Machine-learning estimates for known or invented materials (not calculations):

We ran ML-r2SCAN with HSE06's shift on amorphous Si64La29Fe7 oxide (remark: a learned potential made the glass; this method failed a lab check) and found that its estimated optical band gap (Tauc) is 5.63 eV. When amorphous Ta47Na33Hf20 oxide is calculated with ML-r2SCAN with HSE06's shift (remark: a learned potential made the glass; this method failed a lab check), the estimated optical band gap (Tauc) is 4.90 eV. When a-Bi0.55W0.34Te0.11O2.065 is calculated with ML-r2SCAN with HSE06's shift (remark: a learned potential made the glass; this method failed a lab check), the estimated optical band gap (Tauc) is 3.64 eV. When a-Zr0.87Pb0.13O1.87 is calculated with ML-r2SCAN with HSE06's shift (remark: a learned potential made the glass; this method failed a lab check), the estimated optical band gap (Tauc) is 4.36 eV. When amorphous Pb46Sb25Te12S17 is calculated with ML-r2SCAN with HSE06's shift (remark: a learned potential made the glass; this method failed a lab check), the estimated optical band gap (Tauc) is 0.68 eV. We ran ML-r2SCAN with HSE06's shift on a-Ag0.05Ge0.1Te0.66S0.19 (remark: a learned potential made the glass; this method failed a lab check) and found that its estimated optical band gap (Tauc) is 0.53 eV. When amorphous Ge36Sn16Se48 is calculated with ML-r2SCAN with HSE06's shift (remark: a learned potential made the glass; this method failed a lab check), the estimated optical band gap (Tauc) is 0.77 eV. We ran ML-r2SCAN with HSE06's shift on a-Ge0.56Te0.33Se0.11 (remark: a learned potential made the glass; this method failed a lab check) and found that its estimated optical band gap (Tauc) is 0.38 eV. When amorphous Al64Zr29Hf7 oxide is calculated with ML-r2SCAN with HSE06's shift (remark: a learned potential made the glass; this method failed a lab check), the estimated optical band gap (Tauc) is 5.50 eV. We ran ML-r2SCAN with HSE06's shift on a-Zr0.59Sr0.23Y0.12Al0.06O1.68 (remark: a learned potential made the glass; this method failed a lab check) and found that its estimated optical band gap (Tauc) is 5.29 eV. We ran ML-r2SCAN with HSE06's shift on a-Sn0.42Al0.13S0.45 (remark: a learned potential made the glass; this method failed a lab check) and found that its estimated optical band gap (Tauc) is 0.81 eV. When a-Zr0.54Ta0.22Ti0.2Sc0.04O2.09 is calculated with ML-r2SCAN with HSE06's shift (remark: a learned potential made the glass; this method failed a lab check), the estimated optical band gap (Tauc) is 4.45 eV. We ran ML-r2SCAN with HSE06's shift on a-Zr0.48Hf0.34La0.18O1.91 (remark: a learned potential made the glass; this method failed a lab check) and found that its estimated optical band gap (Tauc) is 5.24 eV. When amorphous Ge31Te54S15 is calculated with ML-r2SCAN with HSE06's shift (remark: a learned potential made the glass; this method failed a lab check), the estimated optical band gap (Tauc) is 0.64 eV. When a-Ge0.1Si0.59Te0.19Se0.12 is calculated with ML-r2SCAN with HSE06's shift (remark: a learned potential made the glass; this method failed a lab check), the estimated optical band gap (Tauc) is 1.07 eV. When amorphous Hf51Mg22Zr18La9 oxide is calculated with ML-r2SCAN with HSE06's shift (remark: a learned potential made the glass; this method failed a lab check), the estimated optical band gap (Tauc) is 5.44 eV. When amorphous Ge68Zr32 oxide is calculated with ML-r2SCAN with HSE06's shift (remark: a learned potential made the glass; this method failed a lab check), the estimated optical band gap (Tauc) is 5.08 eV. We ran ML-r2SCAN with HSE06's shift on a-As0.18Se0.43S0.39 (remark: a learned potential made the glass; this method failed a lab check) and found that its estimated optical band gap (Tauc) is 1.75 eV. We ran ML-r2SCAN with HSE06's shift on amorphous La69B18P13 oxide (remark: a learned potential made the glass; this method failed a lab check) and found that its estimated optical band gap (Tauc) is 5.58 eV. When amorphous Sb52Ge13S35 is calculated with ML-r2SCAN with HSE06's shift (remark: a learned potential made the glass; this method failed a lab check), the estimated optical band gap (Tauc) is 0.46 eV. When a-La0.33Hf0.31Si0.27Zr0.09O1.835 is calculated with ML-r2SCAN with HSE06's shift (remark: a learned potential made the glass; this method failed a lab check), the estimated optical band gap (Tauc) is 5.72 eV. When a-Ga0.23Ge0.13Se0.52S0.12 is calculated with ML-r2SCAN with HSE06's shift (remark: a learned potential made the glass; this method failed a lab check), the estimated optical band gap (Tauc) is 1.72 eV. When a-Ge0.13Si0.34Se0.53 is calculated with ML-r2SCAN with HSE06's shift (remark: a learned potential made the glass; this method failed a lab check), the estimated optical band gap (Tauc) is 1.75 eV. When a-Ge0.44Hf0.26Lu0.19Sc0.11O1.85 is calculated with ML-r2SCAN with HSE06's shift (remark: a learned potential made the glass; this method failed a lab check), the estimated optical band gap (Tauc) is 5.00 eV.